orthorhombic As₂S₃(100) covered by trigonal CaCd₂P₂(0001)
functional: ML-r²SCAN+rVV10 with HSE06 band edges
valence band discontinuity ΔE_v (positive if higher in CaCd₂P₂): 1.36 eV

tetragonal Ba₄As₂O(001) covered by cubic ZnSe₂(100)
functional: ML-r²SCAN+rVV10 with HSE06 band edges
valence band discontinuity ΔE_v (positive if higher in ZnSe₂): -0.50 eV